All values below are estimates from a machine-learned model of what the named method would give, not calculations or measurements. Some random noise has been added.

Using ML-r2SCAN, we find that the dopant segregation energy for a single vanadium interstitial at the interface between Os and SiGe(001) (remark: an idealized interface) is -2.4 eV.
ML-HSE06 predicts the binding energy (separated minus paired, all defects neutral) for Ru at an interstitial site paired with H on the Ge sublattice at nearest-neighbour distance in Ge to be 2.1 eV.
The value we adopt for the ML-HSE06 neutral-state binding energy of a complex of an interstitial Cl atom and the O interstitial at nearest-neighbour separation in BeO (P63mc) is 1.2 eV.
Note on the H interstitial immediately neighbouring a single Te atom replacing O in crystalline InGaZnO4, with Ga and Zn ordered in rows: binding energy (drop in energy from two distant neutral defects to one neutral pair) with ML-HSE06 is about -0.1 eV.
The ML-r2SCAN+rVV10 functional places the interfacial work of separation (both surfaces relaxed, impurity retained by the one that binds it more strongly) for the Cd(0001)/anti-rutile-type Ti2N(110) interface with F at a dose of 2.4e14 cm^-2 (remark: this method has passed no lab check, and failed one on pairs that react) at 1.6 J/m².
In ML-r2SCAN+rVV10, the impurity-modified work of separation associated with CuAu(101) on WSi2(101) (molybdenum disilicide structure) with 10.2 atoms/nm² of Al between them (remark: this method has passed no lab check, and failed one on pairs that react) is about 3.3 J/m².
Note that the ML-r2SCAN segregation energy per dopant atom for the Mo/Si(001) heterointerface hosting a substitutional Ge atom (remark: an idealized interface) is 0.11 eV.
In this work, the work of separation for Sn(100) on Ga-ended 211 MAX-type Ti2GaC(0001) with S at a dose of 1.0e15 cm^-2 trapped beneath the film (remark: this method has passed no lab check, and failed one on pairs that react) at the ML-r2SCAN+rVV10 level is 0.9 J/m².
In the ML-HSE06 description of the 1NN complex of an extra Ta atom between lattice sites with an interstitial O atom in BAs (remark: all defects neutral), the pairwise binding energy is 0.71 eV.
Entry for an interface holding 1.9 atoms of N per square nanometre between Ba(110) and rock salt-type MgO(001) (remark: this method failed a lab check: a work of adhesion's change between two substrates): ML-r2SCAN+rVV10 relaxed adhesion energy (work per area to split the interface, minimized over which surface keeps the impurity) = about 0.7 J/m².
With ML-r2SCAN, the dopant segregation energy (positive if the dopant prefers the semiconductor interior to every interface site) for one Au atom in an interstitial position at the buried interface of V3Ir-covered Si(001) (remark: an idealized interface) is about -2.89 eV.
ML-HSE06 puts the neutral-pair binding energy for the 1NN complex of a single C adatom with a single Fe adatom in monolayer WSe2 at about 2.18 eV.
ML-HSE06 | a single Co interstitial added to a vacancy decorated with two S on adjacent substitutional sites in Ge (Fd-3m) (remark: all defects neutral) | incremental interstitial binding energy | about 2.7 eV
Note that the ML-HSE06 association energy (energy released on pairing, with all species neutral) for the first-neighbour pair formed by Sb occupying one Si site and the C interstitial in SiGe, ordered as zinc blende (the real alloy is random) is 0.8 eV.
